PrTb3S6 [P21/m]; ML-r2SCAN; energy of formation: -2.43 eV per atom
Mg2Zr15B20Os3 [Pmmm, #47]; ML-r2SCAN; energy of formation: -0.85 eV per atom